{"formula": "Ca3La4Co8Au15", "sg": "P3121", "xc": "ML-DFT-r2SCAN", "formation energy [eV per atom]": -0.44}